Ag<sub>3</sub>Ga<sub>4</sub>NaCs<sub>6</sub>I<sub>8</sub>Br<sub>18</sub> [P2<sub>1</sub>/c], V<sub>Cs</sub><sup>0</sup>, under cesium-rich conditions by ML-r2SCAN+rVV10 -> defect formation enthalpy ΔH<sub>f</sub> 4.92 eV
GaZnCdLiO<sub>4</sub> [P-1], V<sub>Zn</sub><sup>0</sup>, under zinc-rich conditions by ML-r²SCAN -> defect formation enthalpy ΔH<sub>f</sub> 6.52 eV
Cu<sub>4</sub>La<sub>3</sub>Ge<sub>2</sub> [C2/m], V<sub>Cu</sub><sup>0</sup>, under copper-rich conditions by ML-r²SCAN -> defect formation enthalpy ΔH<sub>f</sub> 0.64 eV
CuLaO<sub>2</sub> [Pa-3], V<sub>Cu</sub><sup>0</sup>, under copper-rich conditions by ML-r²SCAN -> defect formation enthalpy ΔH<sub>f</sub> 0.94 eV
P<sub>6</sub>O<sub>13</sub> [Cmcm], V<sub>O</sub><sup>0</sup>, under oxygen-rich conditions by ML-r2SCAN+U -> defect formation enthalpy ΔH<sub>f</sub> 3.10 eV
Ag<sub>3</sub>PO<sub>4</sub> [P-43n], V<sub>Ag</sub><sup>0</sup>, under silver-rich conditions by ML-r²SCAN -> defect formation enthalpy ΔH<sub>f</sub> 0.56 eV
Ta<sub>3</sub>NiB<sub>4</sub>MoPd [I4/m], V<sub>B</sub><sup>0</sup>, under boron-rich conditions by ML-r²SCAN -> defect formation enthalpy ΔH<sub>f</sub> 2.17 eV
Cr<sub>2</sub>K<sub>4</sub>O<sub>7</sub> [C2], V<sub>Cr</sub><sup>0</sup>, under chromium-rich conditions by ML-r²SCAN -> defect formation enthalpy ΔH<sub>f</sub> 7.66 eV
Fe<sub>9</sub>In<sub>10</sub>Zn<sub>5</sub>N<sub>12</sub>O<sub>3</sub> [Pm-3m], V<sub>O</sub><sup>0</sup>, under oxygen-rich conditions by ML-r²SCAN -> defect formation enthalpy ΔH<sub>f</sub> 2.96 eV
ScZnGe2 [I4/mmm], neutral Zn vacancy, Zn-rich by ML-r²SCAN -> defect formation enthalpy ΔH<sub>f</sub> 0.69 eV
InLuS<sub>2</sub> [R-3m], V<sub>Lu</sub><sup>0</sup>, under lutetium-rich conditions by ML-r2SCAN+rVV10 -> defect formation enthalpy ΔH<sub>f</sub> 5.96 eV
AuRhCa<sub>2</sub>N [P4/mmm], V<sub>N</sub><sup>0</sup>, under nitrogen-rich conditions by ML-r2SCANh -> defect formation enthalpy ΔH<sub>f</sub> 2.84 eV
MnRbCs<sub>2</sub>O<sub>4</sub> [Imm2], V<sub>O</sub><sup>0</sup>, under oxygen-rich conditions by ML-r2SCAN+U -> defect formation enthalpy ΔH<sub>f</sub> 3.35 eV
Ti<sub>6</sub>ZrNaN<sub>8</sub> [Fm-3m], V<sub>N</sub><sup>0</sup>, under nitrogen-rich conditions by ML-r²SCAN -> defect formation enthalpy ΔH<sub>f</sub> 2.68 eV
Y<sub>3</sub>Al<sub>2</sub>InP<sub>6</sub>Pd<sub>13</sub> [I4/mmm], V<sub>Al</sub><sup>0</sup>, under aluminum-rich conditions by ML-r²SCAN -> defect formation enthalpy ΔH<sub>f</sub> 2.23 eV
AlLiTe<sub>2</sub> [P-6m2], V<sub>Li</sub><sup>0</sup>, under lithium-rich conditions by ML-r²SCAN -> defect formation enthalpy ΔH<sub>f</sub> 2.04 eV
Mg3Ge2 [Pnma], neutral Mg vacancy, Mg-rich by ML-r²SCAN -> defect formation enthalpy ΔH<sub>f</sub> 0.85 eV
Sn<sub>2</sub>ZnTl<sub>2</sub>S<sub>5</sub> [Cm], V<sub>S</sub><sup>0</sup>, under sulfur-rich conditions by ML-r²SCAN -> defect formation enthalpy ΔH<sub>f</sub> 1.79 eV
AlZnRu<sub>2</sub> [Fm-3m], V<sub>Zn</sub><sup>0</sup>, under zinc-rich conditions by ML-r²SCAN -> defect formation enthalpy ΔH<sub>f</sub> 2.55 eV
AlMg<sub>6</sub>Y [Amm2], V<sub>Mg</sub><sup>0</sup>, under magnesium-rich conditions by ML-PBEsol -> defect formation enthalpy ΔH<sub>f</sub> 0.74 eV
Tb2Ni2Hg [P4/mbm], neutral Tb vacancy, Tb-rich by ML-r²SCAN -> defect formation enthalpy ΔH<sub>f</sub> 3.21 eV
Ba8Rh2Cu3 [C2/m], neutral Ba vacancy, Ba-rich by ML-r²SCAN -> defect formation enthalpy ΔH<sub>f</sub> 1.35 eV
Al4Fe2TeRu2O12 [P21], neutral O vacancy, O-rich by ML-r²SCAN -> defect formation enthalpy ΔH<sub>f</sub> 4.19 eV
SnAu [Pnma], V<sub>Sn</sub><sup>0</sup>, under tin-rich conditions by ML-r²SCAN -> defect formation enthalpy ΔH<sub>f</sub> 0.64 eV
WLa<sub>6</sub>O<sub>12</sub> [R-3], V<sub>W</sub><sup>0</sup>, under tungsten-rich conditions by ML-r²SCAN -> defect formation enthalpy ΔH<sub>f</sub> 15.56 eV
VAgTl<sub>2</sub>Te<sub>4</sub> [Fddd], v<sub>Ag</sub><sup>0</sup>, under silver-rich conditions by ML-r2SCAN+rVV10 -> defect formation enthalpy ΔH<sub>f</sub> 0.83 eV
Mo<sub>2</sub>CH [P-3m1], V<sub>H</sub><sup>0</sup>, under hydrogen-rich conditions by ML-r²SCAN -> defect formation enthalpy ΔH<sub>f</sub> 0.37 eV
CrKAs<sub>2</sub>O<sub>7</sub> [P-1], V<sub>K</sub><sup>0</sup>, under potassium-rich conditions by ML-r2SCAN+U -> defect formation enthalpy ΔH<sub>f</sub> 5.42 eV
IrBa<sub>4</sub>O<sub>6</sub> [R-3c], V<sub>Ba</sub><sup>0</sup>, under barium-rich conditions by ML-r²SCAN -> defect formation enthalpy ΔH<sub>f</sub> 4.33 eV
InCu2WO6 [C2/c], neutral In vacancy, In-rich by ML-r²SCAN -> defect formation enthalpy ΔH<sub>f</sub> 2.00 eV
Ca3Ag2Sn2N4 [P-3m1], neutral Ag vacancy, Ag-rich by ML-r2SCAN+rVV10 -> defect formation enthalpy ΔH<sub>f</sub> 0.23 eV
Hf4BN3 [Ima2], neutral N vacancy, N-rich by ML-r²SCAN -> defect formation enthalpy ΔH<sub>f</sub> 3.60 eV